Estimated by a model fitted to DFT

F on N's site next to interstitial Be in h-BN in P63/mmc was studied in surrogate HSE06 hybrid DFT (remark: shallow levels aren't counted), where its (+2/+1) thermodynamic transition level above the valence band edge equals 1.67 eV.